Estimates, from a fitted model

For each compound: ML-estimated band gap E_g [eV]; ML-estimated formation enthalpy [eV/atom]; ML-estimated characteristic Debye temperature [K]; ML-estimated shear modulus μ [GPa]; ML-estimated highest zone-center phonon frequency [cm⁻¹]
TlAgSiS3 is 2.41 -0.57 180 12.9 570
KSrF3 is 10.26 -3.69 340 22.8 340
LiZn0.96Be0.04P is 2.15 -0.66 490 55 430
KLa0.95Gd0.05Te2 is 2.46 -1.66 170 15.4 150
Fe2.5819Ni0.382Co0.0261O4 is 1.95 -1.66 550 67 680
Ga0.75In0.25Na3S3 is 3.32 -1.24 270 13.0 380
La0.1Y1.9O3 is 5.74 -3.93 480 65 610
Sn6In3Cs3Sb2Te21 is 0.84 -0.41 130 9.8 220
InCoDy3S7 is 1.41 -1.67 280 31.3 380
AlK3Se3 is 3.20 -1.43 180 8.3 360
Cd3Sb0.93P1.07 is 0.24 -0.14 180 19.2 250
Al1.98Sc0.02O3 is 8.63 -3.50 1000 154 800
CoFe2Cl9 is 2.20 -1.01 200 10.2 390
Li2Ge0.85Si0.15TeO6 is 4.72 -1.90 520 57 820
Cu1.6Zn0.4O is 1.99 -0.75 250 20.0 600
AgGa0.3In0.7Te2 is 1.06 -0.30 160 15.3 200